At the ML-r²SCAN level, N-doped hcp-Co at 900 K shows a free energy of segregation to grain boundaries of -0.48 eV.

According to ML-r²SCAN, Pd in the Al matrix (T = 900 K) has a free energy of segregation to grain boundaries of -0.36 eV.